Machine-learning estimates, not calculations

We ran ML-r2SCAN+rVV10 on Pm-3m TmTl(111) on P-3m1 La2O3(0001) (remark: this method failed a lab check: work of separation) and found that its interface separation energy is 1.44 J m⁻².